Estimated by a model fitted to DFT

SrHfO3(101) grown on cubic CsPbBr3(100) was studied in ML-r2SCAN+rVV10, where its work of separation equals 1.1 J/m².
CuTe(001) grown on W2C(010) was studied in ML-r2SCAN+rVV10, where its work of separation equals 1.66 J/m².
ZrSi(010) grown on BiInO3(110) was studied in ML-r2SCAN+rVV10 (remark: this method failed a lab check: work of separation), where its work of separation equals 1.16 J/m².
Within ML-r2SCAN+rVV10, tetragonal PbTiO3(100) grown on TlBr(100) is found to have a work of separation of 0.49 J/m².